Rough figures, taken from calculations and perturbed at random.

What does approximate r2SCAN give for the binding energy (positive if they attract) (S_C(+1) + Si_C(0) → S_C–Si_C(+1)) of S on C's site next to Si on C's site in 4H-SiC (P63mc)? about 0.22 eV.
If approximate r2SCAN is used for C on Al's site next to Zr on Al's site in alpha-Al2O3 (R-3c) (remark: C_Al–Zr_Al(-3) has rearranged away from the named sites; the host may rearrange around C_Al–Zr_Al(-3); the host may rearrange around C_Al(-3)), the resulting binding energy (positive if they attract) (C_Al(-3) + Zr_Al(0) → C_Al–Zr_Al(-3)) is about 2.85 eV.
Based on approximate PBE0, the binding energy (positive if they attract) (Y_Hf(0) + v_O(+2) → Y_Hf–v_O(+2)) for the vacancy-yttrium pair (V_O–Y_Hf) in orthorhombic HfO2 (Pca21) is estimated at about 0.48 eV.
If you need the binding energy (positive if they attract) (Fermi level at the valence band's top) for the sodium-carbon pair (Na_i–C_Si) in α-quartz O2Si (P3221) (remark: C_Si–Na_i can rearrange into a lower defect), approximate HSE06 gives about -0.40 eV.
In the approximate HSE06 description of the strontium-strontium pair (Sr_Hf–Sr_Hf) in ferroelectric orthorhombic HfO2, the binding energy (positive if they attract) (Fermi level at the conduction band's bottom) is -0.71 eV.
The approximate PBE0 data give the binding energy (positive if they attract) (Fe_Ga(-1) + Hf_Ga(+1) → Fe_Ga–Hf_Ga(0)) for the hafnium-iron pair (Hf_Ga–Fe_Ga) in beta-Ga2O3 (C2/m) as about 0.8 eV.
